Machine-learning estimates, not calculations

Task: estimate the estimated r2SCAN+rVV10 result for P4$_1$32 Nb$_3$Al$_2$C (110)/Pm-3m ScRh$_3$ (110).
Answer: separation work 5.38 J m-2

Task: estimate the estimated r2SCAN+rVV10 result for Pm-3m BaMoO$_3$ (100)/P-6m2 MoP (0001).
Answer: separation work 3.97 J m-2

Task: estimate the estimated r2SCAN+rVV10 result for Cmcm ScGe(010) on Fd-3m CoCr2O4(110) (remark: this method failed a lab check: work of separation).
Answer: separation work 2.32 J m-2

Task: estimate the estimated r2SCAN+rVV10 result for P-3m1 HfTe$_2$ (0001)/I4$_1$/a SrMoO$_4$ (101) (remark: this method failed a lab check: work of separation).
Answer: separation work 0.3 J m-2

Task: estimate the estimated r2SCAN+rVV10 result for the Ba (110)/scheelite-structured SrMoO$_4$ (001) interface (remark: this method failed a lab check: a work of adhesion's change between two substrates).
Answer: ideal work of separation (W$_{sep}$) 0.76 J m-2

Q: What does estimated r2SCAN+rVV10 give for Cmcm CrB (010)/P-31m CaSb$_2$O$_6$ (10-12) (remark: this method failed a lab check: work of separation)?
A: The separation work is 2.56 J m-2.

Task: estimate the estimated r2SCAN+rVV10 result for P-3m1 SiTe$_2$ (0001)/P-3m1 CaMg$_2$As$_2$ (0001) (remark: this method failed a lab check: work of separation).
Answer: separation work 0.52 J m-2

Q: What does estimated r2SCAN+rVV10 give for Pmmn Cu$_3$Al (021)/Cmcm YGe (001)?
A: The separation work is 2.16 J m-2.

Task: estimate the estimated r2SCAN+rVV10 result for Im-3m W (110)/Cmcm TiSi$_2$ (001).
Answer: separation work 4.35 J m-2

Task: estimate the estimated r2SCAN+rVV10 result for Pm-3m NdB$_6$ (111)/Pm-3m CoGa (110).
Answer: separation work 2.16 J m-2

Q: What does estimated r2SCAN+rVV10 give for Pnma HfSi(210) on Fm-3m ScS(100)?
A: The separation work is 1.7 J m-2.

Task: estimate the estimated r2SCAN+rVV10 result for AgMg(110) on Sc-ended ScB2(11−21) (aluminium diboride structure) (remark: this method has passed no lab check, and failed one on pairs that react).
Answer: ideal work of separation (W$_{sep}$) 1.56 J m-2

Q: What does estimated r2SCAN+rVV10 give for I-42d ZnSnSb$_2$ (110)/Fm-3m KCl (100)?
A: The separation work is 0.23 J m-2.

Task: estimate the estimated r2SCAN+rVV10 result for Fm-3m LiF (100)/C2/m As$_2$Te$_3$ (201).
Answer: separation work 0.19 J m-2

Task: estimate the estimated r2SCAN+rVV10 result for Pm-3m CsBr (100)/Pnma SrZrO$_3$ (010).
Answer: separation work 0.42 J m-2

Q: What does estimated r2SCAN+rVV10 give for Pnma LaScO$_3$ (100)/P4mm PbTiO$_3$ (100)?
A: The separation work is 1.94 J m-2.

Q: What does estimated r2SCAN+rVV10 give for Fm-3m HfC (100)/P4/mmm TaRu (110)?
A: The separation work is 3.92 J m-2.

Q: What does estimated r2SCAN+rVV10 give for Immm Na$_2$PtO$_2$ (001)/F-43m YNiBi (100)?
A: The separation work is 1.17 J m-2.

Q: What does estimated r2SCAN+rVV10 give for P4/mbm Ta$_3$B$_2$ (111)/P4$_2$/mnm IrO$_2$ (101)?
A: The separation work is 5.29 J m-2.

Task: estimate the estimated r2SCAN+rVV10 result for P6/mmm LaGa$_2$ (10-11)/P6$_3$/mmc Ho (10-10).
Answer: separation work 2.24 J m-2

Task: estimate the estimated r2SCAN+rVV10 result for P6$_3$22 Ni$_3$N (11-21)/P6$_3$/mmc Tc (0001).
Answer: separation work 4.64 J m-2

Q: What does estimated r2SCAN+rVV10 give for La(111) on WSi2(101) (molybdenum disilicide structure) (remark: this method has passed no lab check, and failed one on pairs that react)?
A: The ideal work of separation (W$_{sep}$) is 3.15 J m-2.

Task: estimate the estimated r2SCAN+rVV10 result for P-3m1 SrZn2As2(10-11) on Ia-3d Y3Al5O12(110).
Answer: separation work 1.27 J m-2

Task: estimate the estimated r2SCAN+rVV10 result for I-42d AgAlS2(101) on Ia-3 Mg3P2(110).
Answer: separation work 1.24 J m-2

Q: What does estimated r2SCAN+rVV10 give for I4/m Ti$_4$O$_5$ (100)/P4/mmm TaRu (110)?
A: The separation work is 3.78 J m-2.

Q: What does estimated r2SCAN+rVV10 give for Fm-3m Rb$_2$O (100)/Pnma CaSc$_2$O$_4$ (001)?
A: The separation work is 0.46 J m-2.

Task: estimate the estimated r2SCAN+rVV10 result for I4/mcm CoSn2(101) on P6/mmm LaGa2(10-11).
Answer: separation work 1.68 J m-2

Task: estimate the estimated r2SCAN+rVV10 result for the Cu (001)/antifluorite-structured Li$_2$O (111) interface (remark: this method failed a lab check: a work of adhesion's change between two substrates).
Answer: ideal work of separation (W$_{sep}$) 0.66 J m-2

Task: estimate the estimated r2SCAN+rVV10 result for Fd-3m LuIr$_2$ (110)/C2/c LuNbO$_4$ (010) (remark: this method failed a lab check: work of separation).
Answer: separation work 1.55 J m-2

Q: What does estimated r2SCAN+rVV10 give for Pm-3n V$_3$Si (100)/Pm-3m LaZn (100)?
A: The separation work is 3.01 J m-2.

Q: What does estimated r2SCAN+rVV10 give for P2$_1$3 RhSi (110)/Pm-3m AuZn (110)?
A: The separation work is 2.37 J m-2.

Q: What does estimated r2SCAN+rVV10 give for the Co (0001)/Co-terminated FeSi-structured CoSi (111) interface (remark: this method has passed no lab check, and failed one on pairs that react)?
A: The ideal work of separation (W$_{sep}$) is 3.75 J m-2.